Surrogate-model predictions

Formula	Theory	Remark	Result
tetragonal TiSb2(101) on a hexagonal MoS2(0001) substrate	ML-estimated r2SCAN+rVV10	this method failed a lab check: work of separation	separation work 0.4 J m-2
orthorhombic Nb2B3(111) on a cubic FeRh(110) substrate	ML-estimated r2SCAN+rVV10	-	separation work 3.8 J m-2
cubic Au(100) on an orthorhombic Cu3Sn(001) substrate	ML-estimated r2SCAN+rVV10	-	separation work 2.2 J m-2
rhombohedral SrSn2As2(0001) on a cubic Mo3Ge(100) substrate	ML-estimated r2SCAN+rVV10	-	separation work 2.2 J m-2
film of Co(0001) on zabuyelite-structured Li2CO3(001)	ML-estimated r2SCAN+rVV10	this method failed a lab check: a work of adhesion's change between two substrates	ideal work of separation (W_sep) 0.4 J m-2
cubic HfB12(110) on a tetragonal Nb5Si3(110) substrate	ML-estimated r2SCAN+rVV10	-	separation work 4.6 J m-2
cubic LaPb3(100) on a tetragonal Ti5Si4(001) substrate	ML-estimated r2SCAN+rVV10	-	separation work 2.2 J m-2
Cmcm NiB(111) on Fm-3m Rh(110)	ML-estimated r2SCAN+rVV10	-	separation work 4.3 J m-2
orthorhombic Sr2Si(001) on a trigonal La2O2Se(01-11) substrate	ML-estimated r2SCAN+rVV10	-	separation work 0.7 J m-2
cubic HoN(100) on a monoclinic MgV2O6(10-1) substrate	ML-estimated r2SCAN+rVV10	-	separation work 1.1 J m-2
cubic TiN(100) on a hexagonal LaZn5(10-10) substrate	ML-estimated r2SCAN+rVV10	-	separation work 1.3 J m-2
orthorhombic CrB(111) on a hexagonal FeSn(10-10) substrate	ML-estimated r2SCAN+rVV10	-	separation work 2.8 J m-2
hexagonal Hf3Al3C5(0001) on a monoclinic MoO2(100) substrate	ML-estimated r2SCAN+rVV10	-	separation work 3 J m-2
Rh(001) on ZrC(001) (rock salt structure)	ML-estimated r2SCAN+rVV10	this method has passed no lab check, and failed one on pairs that react	ideal work of separation (W_sep) 3.7 J m-2
hexagonal GaN(0001)A on a rhombohedral CsICl2(01-12) substrate	ML-estimated r2SCAN+rVV10	-	separation work 1 J m-2
trigonal SrMg2Bi2(0001) on a triclinic In4Sn3O12(001) substrate	ML-estimated r2SCAN+rVV10	-	separation work 1.9 J m-2
Fm-3m Ag(100) on Fd-3m Ge(111)	ML-estimated r2SCAN+rVV10	this method failed a lab check: work of separation	separation work 1.9 J m-2
trigonal Mg3Sb2(01-11) on a tetragonal Cu2CdSnTe4(001) substrate	ML-estimated r2SCAN+rVV10	-	separation work 0.3 J m-2
Fm-3m ScS(100) on P63/mmc Ta3AlC2(0001)	ML-estimated r2SCAN+rVV10	-	separation work 2.3 J m-2
hexagonal Zn(0001) on a tetragonal BaS3(101) substrate	ML-estimated r2SCAN+rVV10	this method failed a lab check: work of separation	separation work 0.6 J m-2
Im-3m Nb(100) on Pca21 ZrO2(100)	ML-estimated r2SCAN+rVV10	this method failed a lab check: work of separation	separation work 2.4 J m-2
hexagonal NbSi2(10-10) on a cubic Ni3Si(100) substrate	ML-estimated r2SCAN+rVV10	-	separation work 4.8 J m-2
orthorhombic Pd3S(001) on a W(110) [Im-3m] substrate	ML-estimated r2SCAN+rVV10	-	separation work 3.9 J m-2
cubic Cs2TeBr6(100) on a tetragonal Cu2ZnSnS4(100) substrate	ML-estimated r2SCAN+rVV10	-	separation work 0.2 J m-2